Estimates, from a fitted model

# ML-estimated elastic modulus [GPa]; ML-estimated bulk modulus [GPa]; ML-estimated Debye temperature θ_D [K]; ML-estimated volume per atom [Å³]
KCsP2H2O7 | 33.8 24.1 278 14.8
Mn7N3 | 220 143 483 10.5
Cr2Au | 177 153 321 14.6
Ta7Si6 | 322 224 432 15.2
ZrN6 | 48.9 33.8 324 14.2
Co6Si7Ni16 [Fm-3m] | 227 213 449 10.9
Ir0.05Mo0.95Si2 | 395 213 728 13.4
Ti0.99Zr0.01C0.97 | 459 241 929 10.6
Sr13Dy8Mg4Pt4O37 | 183 136 423 13.6
Co0.75Rh0.25 | 229 199 426 11.9
S0.6O0.4 | 15.3 8.4 196 21
Ta2Ti2C3N | 496 302 679 10.5
Gd2CdGe2 | 115 77 269 23
MoHfV | 140 171 282 17.2
tetragonal Nd2MgSi2 [P4/mbm] | 124 71 359 23
hexagonal Ce0.02Sm0.98Cr0.93Ge3 [P6_3/mmc] | 139 89 280 18.2
Li10MnPb2O8 | 100 67 415 11.1
HoAsS4 | 50 44.8 255 23
B3Sn | 231 129 595 12.0
TiSr0.0495C0.2805N0.58 | 398 237 799 10.7
tetragonal Ca0.42La0.58Ni1.9As2 [I4/mmm] | 121 86 305 17.1
La2Pt2Ni5 | 137 133 258 16.2
AlBRe | 415 256 548 11.4
Ti2AlMg [P63/mmc] | 124 85 458 17.8
Hf2Sn | 166 124 269 21
ZrFeSb | 160 118 328 18.6
MgGeC2 | 132 90 465 13.7
Mn1.46GaCo1.54 | 186 146 379 12.5
Ga2Ti2Os3 | 270 248 355 14.5
Zr0.69V0.31C | 413 230 711 11.8
Y2Ni1.89Ag0.01Mg | 75 68 278 21
NdY | 47.8 37.0 185 33